Surrogate-model predictions

Fd-3m YIr2(111) on Pnma FeB(001) / estimated r2SCAN+rVV10 / ideal work of separation (W_sep) 3.64 J/m2
tetragonal zirconium trialuminide (101) with a hexagonal Pt2B(0001) overlayer / estimated r2SCAN+rVV10 / ideal work of separation (W_sep) 4.55 J/m2
hexagonal ruthenium(10-10) with a cubic MgAu(100) overlayer / estimated r2SCAN+rVV10 / ideal work of separation (W_sep) 3.25 J/m2
orthorhombic red lead (100) with a cubic LaPb3(110) overlayer / estimated r2SCAN+rVV10 (remark: this method failed a lab check: work of separation) / ideal work of separation (W_sep) 2.1 J/m2
hexagonal gallium(II) sulfide (0001) with a cubic ruthenium aluminide (111) overlayer / estimated r2SCAN+rVV10 (remark: this method failed a lab check: work of separation) / ideal work of separation (W_sep) 1.31 J/m2
cubic sodium sulfide (111) with a cubic silicon(111) overlayer / estimated r2SCAN+rVV10 / ideal work of separation (W_sep) 0.58 J/m2
Fm-3m BaS(100) on R-3m BaTiF6(10-10) / estimated r2SCAN+rVV10 / ideal work of separation (W_sep) 0.3 J/m2
rock-salt indium monotelluride (111) with an orthorhombic titanium digermanide (010) overlayer / estimated r2SCAN+rVV10 / ideal work of separation (W_sep) 1.15 J/m2
monoclinic Ni3Sn4(100) with a B2 ErMg(110) overlayer / estimated r2SCAN+rVV10 / ideal work of separation (W_sep) 3.03 J/m2
monoclinic arsenic telluride (001) with a trigonal calcium iodide (0001) overlayer / estimated r2SCAN+rVV10 / ideal work of separation (W_sep) 0.2 J/m2
cubic dititanium carbide (100) with a L12 ThRh3(100) overlayer / estimated r2SCAN+rVV10 / ideal work of separation (W_sep) 4.47 J/m2
tin selenide (100) (Pnma) with a tetragonal praseodymium oxyiodide (001) overlayer / estimated r2SCAN+rVV10 / ideal work of separation (W_sep) 0.21 J/m2
Pnnm RuAs2(101) on Imma Zn2SnO4(001) [spinel (100)] / estimated r2SCAN+rVV10 / ideal work of separation (W_sep) 1.56 J/m2
4H-CdBr2(0001) with a cubic dititanium carbide (111) overlayer / estimated r2SCAN+rVV10 (remark: this method failed a lab check: work of separation) / ideal work of separation (W_sep) 2.02 J/m2
hexagonal YCu5(10-10) with a hexagonal Pt2B(0001) overlayer / estimated r2SCAN+rVV10 / ideal work of separation (W_sep) 3.98 J/m2
monoclinic nickel phosphorus trisulfide (001) with a hexagonal chromium aluminum carbide (0001) overlayer / estimated r2SCAN+rVV10 (remark: this method failed a lab check: work of separation) / ideal work of separation (W_sep) 2.7 J/m2
cubic zinc sulfide (110) with an orthorhombic yttrium fluoride (010) overlayer / estimated r2SCAN+rVV10 / ideal work of separation (W_sep) 0.28 J/m2
orthorhombic antimony trisulfide (100) with an orthorhombic Bi2TeO6(010) overlayer / estimated r2SCAN+rVV10 / ideal work of separation (W_sep) 0.45 J/m2
film of tantalum(110) on Mo-ended trimolybdenum silicide (001) / estimated r2SCAN+rVV10 (remark: this method has passed no lab check, and failed one on pairs that react) / separation work 4.53 J/m2
hexagonal palladium silicide (0001) with a monoclinic molybdenum dioxide (100) overlayer / estimated r2SCAN+rVV10 / ideal work of separation (W_sep) 1.54 J/m2
cubic Laves phase YNi2(111) with an orthorhombic SrSn(010) overlayer / estimated r2SCAN+rVV10 / ideal work of separation (W_sep) 1.57 J/m2
film of potassium(110) on Sr-ended strontium stannate (010) / estimated r2SCAN+rVV10 (remark: this method failed a lab check: a work of adhesion's change between two substrates) / separation work 0.54 J/m2
hexagonal molybdenum diselenide (0001) with an orthorhombic lanthanum scandate (100) overlayer / estimated r2SCAN+rVV10 / ideal work of separation (W_sep) 0.45 J/m2
cubic sodium chloride (100) with a trigonal neodymium oxyselenide (01-11) overlayer / estimated r2SCAN+rVV10 / ideal work of separation (W_sep) 0.62 J/m2